BaHg2S3 in No. 9; ML-r²SCAN and r²SCAN+rVV10; frequency of the highest polar LO mode: 330 cm^-1